Q: What does ML-r2SCAN with hybrid band edges give for amorphous Rh2Ba2O5 on 4H-SiC (remark: a learned potential made the glass; this method failed a lab check)?
A: The electron injection barrier is 0.0 eV.

Task: estimate the ML-r2SCAN with hybrid band edges result for the Si0.9Ga0.1O1.95/InGaAs2 insulator-semiconductor interface (remark: a learned potential made the glass; this method failed a lab check).
Answer: electron injection barrier 4.2 eV

Q: What does ML-r2SCAN with hybrid band edges give for the Nb0.7Sn0.3S2.35/Ge insulator-semiconductor interface (remark: a learned potential made the glass; this method failed a lab check)?
A: The electron injection barrier is 1.2 eV.

Task: estimate the ML-r2SCAN with hybrid band edges result for the YO1.29N0.14/InGaAs2 insulator-semiconductor interface (remark: a learned potential made the glass; this method failed a lab check).
Answer: electron injection barrier 2.3 eV

Q: What does ML-r2SCAN with hybrid band edges give for the ErYO3/GaN insulator-semiconductor interface (remark: a learned potential made the glass; this method failed a lab check; 4f levels left out)?
A: The electron injection barrier is 1.3 eV.

Task: estimate the ML-r2SCAN with hybrid band edges result for the Hf0.9Y0.1O1.95/single-layer MoS2 insulator-semiconductor interface (remark: a learned potential made the glass; this method failed a lab check).
Answer: electron injection barrier 2.5 eV

Task: estimate the ML-r2SCAN with hybrid band edges result for the MgO/GaSb insulator-semiconductor interface (remark: a learned potential made the glass; this method failed a lab check).
Answer: electron injection barrier 1.8 eV

Q: What does ML-r2SCAN with hybrid band edges give for the Tm0.6P0.4O1.16N0.5/4H-SiC insulator-semiconductor interface (remark: a learned potential made the glass; this method failed a lab check; 4f levels left out)?
A: The electron injection barrier is 1.6 eV.

Task: estimate the ML-r2SCAN with hybrid band edges result for the Zr0.9Nd0.1O1.95/4H-SiC insulator-semiconductor interface (remark: a learned potential made the glass; this method failed a lab check; 4f levels left out).
Answer: electron injection barrier 0.3 eV

Q: What does ML-r2SCAN with hybrid band edges give for the Ta0.7Si0.3O2.35/Ge insulator-semiconductor interface (remark: a learned potential made the glass; this method failed a lab check)?
A: The electron injection barrier is 1.9 eV.

Task: estimate the ML-r2SCAN with hybrid band edges result for the Al0.6Lu0.4O1.5/Si3Ge insulator-semiconductor interface (remark: a learned potential made the glass; this method failed a lab check).
Answer: electron injection barrier 2.0 eV

Task: estimate the ML-r2SCAN with hybrid band edges result for the ZrxHf1−xO2 (x = 0.9)/single-layer WSe2 insulator-semiconductor interface (remark: a learned potential made the glass; this method failed a lab check).
Answer: electron injection barrier 1.1 eV

Task: estimate the ML-r2SCAN with hybrid band edges result for the Nb0.9N0.1O2.5/GaN insulator-semiconductor interface (remark: a learned potential made the glass; this method failed a lab check).
Answer: electron injection barrier 0.8 eV

Task: estimate the ML-r2SCAN with hybrid band edges, after melting in r2SCAN result for the Y2O3/Si insulator-semiconductor interface (remark: this method failed a lab check).
Answer: electron injection barrier 1.6 eV

Task: estimate the ML-r2SCAN with hybrid band edges result for the In0.9Mg0.1O1.45/GaN insulator-semiconductor interface (remark: a learned potential made the glass; this method failed a lab check).
Answer: electron injection barrier -1.6 eV

Task: estimate the ML-r2SCAN with hybrid band edges result for the Nb2Zr2O9/InGaP2 insulator-semiconductor interface (remark: a learned potential made the glass; this method failed a lab check).
Answer: electron injection barrier 0.9 eV

Task: estimate the ML-r2SCAN with hybrid band edges result for the Ta0.7Sn0.3O2.35/single-layer MoS2 insulator-semiconductor interface (remark: a learned potential made the glass; this method failed a lab check).
Answer: electron injection barrier 0.9 eV

Task: estimate the ML-r2SCAN with hybrid band edges result for amorphous In0.6Sc0.4O1.5 on 4H-SiC (remark: a learned potential made the glass; this method failed a lab check).
Answer: electron injection barrier -1.5 eV

Q: What does ML-r2SCAN with hybrid band edges give for the Nb2Sr2O7/Ge7Sn insulator-semiconductor interface (remark: a learned potential made the glass; this method failed a lab check)?
A: The electron injection barrier is 2.4 eV.

Task: estimate the ML-r2SCAN with hybrid band edges result for the Ti0.6Sc0.4O1.8/single-layer WSe2 insulator-semiconductor interface (remark: a learned potential made the glass; this method failed a lab check).
Answer: electron injection barrier 0.3 eV

Q: What does ML-r2SCAN with hybrid band edges give for amorphous Si0.9B0.1O1.95 on InGaAs2 (remark: a learned potential made the glass; this method failed a lab check)?
A: The electron injection barrier is 4.7 eV.

Q: What does ML-r2SCAN with hybrid band edges give for the Si0.9Y0.1O1.95/single-layer WS2 insulator-semiconductor interface (remark: a learned potential made the glass; this method failed a lab check)?
A: The electron injection barrier is 2.6 eV.

Q: What does ML-r2SCAN with hybrid band edges give for the Si0.6Be0.4O0.97N0.42/SiGe insulator-semiconductor interface (remark: a learned potential made the glass; this method failed a lab check)?
A: The electron injection barrier is 3.1 eV.